ML-r²SCAN+rVV10 predicts that GeSiTe glass (atomic ratio Ge:Si:Te = 33:8:59) (remark: a learned potential made the glass) has a density ρ of 5.17 g/cm3.